Predictions of a model fitted to DFT for real and hypothetical materials:

With ML-DFT (r2SCAN), we obtain for one carbon and one hydrogen atom with their lattice sites swapped in C3H3CuN2 (P2_1/c) (charge: 0) an energy to exchange two nearby atoms of 0.89 eV.
Calculations on Th and K on each other's sites in KTh2S4 (P21/m) (charge: 0) with ML-DFT (r2SCAN) yield an energy to exchange two nearby atoms of 2.02 eV.
With ML-r²SCAN+rVV10, we obtain for one cesium and one selenium atom with their lattice sites swapped in CsCuSeS3 (P4/mmm) (charge: 0) an energy to exchange two nearby atoms of 2.52 eV.
With ML-r²SCAN+rVV10, we obtain for one phosphorus and one lanthanum atom with their lattice sites swapped in LaNiP (I4_1md) (charge: 0) an energy to exchange two nearby atoms of 6.43 eV.
Calculations on Li and Si on each other's sites in LiSiBO4 (Pc) (charge: 0) with ML-DFT (r2SCAN) yield an energy to exchange two nearby atoms of 3.20 eV.
With ML-r²SCAN+rVV10, we obtain for one hydrogen and one gallium atom with their lattice sites swapped in GaHSe (Cm) (charge: 0) an energy to exchange two nearby atoms of 2.53 eV.
With ML-DFT (r2SCAN), we obtain for Cu and Ti on each other's sites in Ti2Cu12P7 (P-6) (charge: 0) an energy to exchange two nearby atoms of 1.33 eV.
Calculations on one magnesium and one iridium atom with their lattice sites swapped in Mg5Ir3O12 (P-62m) (charge: 0) with ML-DFT (r2SCAN) yield an energy to exchange two nearby atoms of 1.61 eV.
With ML-DFT (r2SCAN), we obtain for one ruthenium and one scandium atom with their lattice sites swapped in Sc4Ru3Au (P4/mmm) (charge: 0) an energy to exchange two nearby atoms of 2.75 eV.
Calculations on Al and C on each other's sites in Al2C4O11 (P-1) (charge: 0) with ML-r²SCAN+rVV10 yield an energy to exchange two nearby atoms of 3.05 eV.
With ML-r²SCAN+rVV10, we obtain for one chlorine and one nitrogen atom with their lattice sites swapped in C2H6ClCrN7 (P2_1/c) (charge: 0) an energy to exchange two nearby atoms of 2.12 eV.
With ML-DFT (r2SCAN), we obtain for one gallium and one zinc atom with their lattice sites swapped in Ho3Zn2Ga9 (Immm) (charge: 0) an energy to exchange two nearby atoms of 0.10 eV.
Calculations on Ga and Y on each other's sites in Y3GaN (Pm-3m) (charge: 0) with ML-DFT (r2SCAN) yield an energy to exchange two nearby atoms of 5.60 eV.
With ML-DFT (r2SCAN), we obtain for one copper and one iron atom with their lattice sites swapped in FeIr4CuPt2 (P4/mmm) (charge: 0) an energy to exchange two nearby atoms of -0.22 eV.
With ML-DFT (r2SCAN), we obtain for one aluminum and one tin atom with their lattice sites swapped in Ag3Al2Sn2 (Immm) (charge: 0) an energy to exchange two nearby atoms of 0.22 eV.
Calculations on one osmium and one hydrogen atom with their lattice sites swapped in TeHOs2O6 (P-3m1) (charge: 0) with ML-DFT (r2SCAN) yield an energy to exchange two nearby atoms of 2.40 eV.
Calculations on one barium and one calcium atom with their lattice sites swapped in BaCa2InO4H (I4/mcm) (charge: 0) with ML-DFT (r2SCAN) yield an energy to exchange two nearby atoms of 1.21 eV.
With ML-r²SCAN+rVV10, we obtain for one germanium and one sulfur atom with their lattice sites swapped in Sc5Ge2S3 (C2/m) (charge: 0) an energy to exchange two nearby atoms of 0.50 eV.
Calculations on one arsenic and one copper atom with their lattice sites swapped in Cu5As (Cmmm) (charge: 0) with ML-r²SCAN+rVV10 yield an energy to exchange two nearby atoms of 1.27 eV.
With ML-DFT (r2SCAN), we obtain for one oxygen and one germanium atom with their lattice sites swapped in GeO2 (P4_2/mnm) (charge: 0) an energy to exchange two nearby atoms of 13.20 eV.
Calculations on Cr and In on each other's sites in Ba3In2Cr2Bi2O5 (P1) (charge: 0) with ML-DFT (r2SCAN) yield an energy to exchange two nearby atoms of 2.22 eV.
Calculations on one silicon and one niobium atom with their lattice sites swapped in NbSi2 (P6_222) (charge: 0) with ML-DFT (r2SCAN) yield an energy to exchange two nearby atoms of 4.93 eV.
With ML-DFT (r2SCAN), we obtain for one palladium and one aluminum atom with their lattice sites swapped in AlPd3 (I4/mmm) (charge: 0) an energy to exchange two nearby atoms of 1.28 eV.
With ML-r²SCAN+rVV10, we obtain for one silicon and one tin atom with their lattice sites swapped in Ba5Sr2SiSnAs6 (P1) (charge: 0) an energy to exchange two nearby atoms of 0.04 eV.
Calculations on one cadmium and one magnesium atom with their lattice sites swapped in ordered Mg0.5Cd0.5GeP2 (I-4) (charge: 0) with ML-DFT (r2SCAN) yield an energy to exchange two nearby atoms of -0.01 eV.
With ML-DFT (r2SCAN), we obtain for one strontium and one bismuth atom with their lattice sites swapped in SrBi2F8 (C2/m) (charge: 0) an energy to exchange two nearby atoms of 0.58 eV.
With ML-DFT (r2SCAN), we obtain for one boron and one germanium atom with their lattice sites swapped in AuGe2BO6 (P-1) (charge: 0) an energy to exchange two nearby atoms of 1.24 eV.
Calculations on P and Cu on each other's sites in Cu2UO2(PO4)2 (C2/m) (charge: 0) with ML-r²SCAN+U yield an energy to exchange two nearby atoms of 4.01 eV.
With ML-DFT (r2SCAN), we obtain for one aluminum and one nickel atom with their lattice sites swapped in Ni4Al3B2 (P4/mmm) (charge: 0) an energy to exchange two nearby atoms of 1.48 eV.
With ML-DFT (r2SCAN), we obtain for one cobalt and one nickel atom with their lattice sites swapped in CoNiSi (Pnma) (charge: 0) an energy to exchange two nearby atoms of 0.02 eV.
With ML-DFT (r2SCAN), we obtain for one nitrogen and one oxygen atom with their lattice sites swapped in NbON (C2/m) (charge: 0) an energy to exchange two nearby atoms of 0.44 eV.
With ML-r²SCAN+rVV10, we obtain for one gallium and one lanthanum atom with their lattice sites swapped in La7GaP8 (F-43m) (charge: 0) an energy to exchange two nearby atoms of 3.06 eV.